Values estimated by a neural network for known or invented materials

ML-RPBE gives the (111) YbSn3 surface in #221 an E_ads(H) from RPBE of 0.40 eV.
ML-DFT-r2SCAN gives the (401) Mo8Si15 surface in #12 a r²SCAN adsorption energy of F of -1.18 eV.
an ML model of the study of adsorption in HSE06 (starting from r2SCAN's structures) predicts that the (110) TiVRh2 surface in #63 has an adsorption energy E_ads of CH3 calculated with the HSE06 hybrid functional of 0.07 eV.
an ML model of the study of adsorption in HSE06+D4 (starting from r2SCAN's structures) gives the (001) BaPd5Sb2 surface in #71 a ΔE_ads(OH) at the HSE06-D4 level of -0.73 eV.
ML-DFT-r2SCAN predicts that the (01-12) KCu2S2 surface in #164 has a r²SCAN adsorption energy of H of -0.29 eV.
ML-DFT-r2SCAN gives the (112) V3AlC4 surface in #71 a r²SCAN adsorption energy of H of -0.57 eV.
ML-RPBE predicts that the (11-20) NaTi2W2N5 surface in #166 has an E_ads(Cl) from RPBE of -2.09 eV.
an ML model of the study of adsorption in HSE06+D4 (starting from r2SCAN's structures) gives the (10-10) CuSe2 surface in #194 an oxygen adsorption energy E_ads at the HSE06-D4 level of 2.30 eV.
ML-DFT-r2SCAN gives the (010) Ti5TaC3 surface in #12 an OH adsorption energy using the regularized-restored SCAN (r²SCAN) functional of -2.85 eV.
an ML model of the study of adsorption in HSE06 (starting from r2SCAN's structures) predicts that the (001) Pr2FeIrSi2 surface in #115 has a H adsorption energy (HSE06) of -0.24 eV.
an ML model of the study of adsorption in HSE06+D4 (starting from r2SCAN's structures) gives the (10-2) MnFe6Al3 surface in #11 a sulfur adsorption energy E_ads at the HSE06-D4 level of -2.57 eV.
ML-RPBE gives the (010) CaZr2O5 surface in #63 an E_ads(O) from RPBE of 2.52 eV.
ML-RPBE predicts that the (110) surface of ZnSiSb2 in I-42d has an E_ads(N) from RPBE of 0.56 eV.
ML-RPBE predicts that the (101) LaRh5Si2 surface in #71 has an E_ads(H) from RPBE of -0.58 eV.
an ML model of the study of adsorption in HSE06 (starting from r2SCAN's structures) gives the (110) NiMgSb surface in #216 an adsorption energy E_ads of CO calculated with the HSE06 hybrid functional of -1.82 eV.
an ML model of the study of adsorption in HSE06+D4 (starting from r2SCAN+rVV10's structures) gives the (100) LiIrAl5 surface in #44 a ΔE_ads(CO) at the HSE06-D4 level of -1.37 eV.
ML-DFT-r2SCAN gives the (001) Ni3PtGe4 surface in #11 a r²SCAN adsorption energy of F of -0.74 eV.
an ML model of the study of adsorption in HSE06+D4 (starting from r2SCAN+rVV10's structures) gives the (0001) CoAgIrRh surface in #187 a hydrogen adsorption energy E_ads at the HSE06-D4 level of -0.10 eV.
ML-DFT-r2SCAN gives the (103) Sc18N9O11 surface in #22 a r²SCAN adsorption energy of F of -2.79 eV.
ML-RPBE gives the (10-10) BiCuMo2S6 surface in #148 a RPBE Ead(COOH) of -0.51 eV.
an ML model of the study of adsorption in HSE06+D4 (starting from r2SCAN's structures) predicts that the (100) Zn3CaTe4 surface in #215 has a fluorine adsorption energy E_ads at the HSE06-D4 level of 0.25 eV.
ML-RPBE predicts that the (10-12) YIn2N3 surface in #164 has an E_ads(H) from RPBE of -0.52 eV.
an ML model of the study of adsorption in HSE06+D4 (starting from r2SCAN's structures) gives the (111) surface of Ni21Si6Sb2 in Fm-3m a ΔE_ads(CO) at the HSE06-D4 level of -2.08 eV.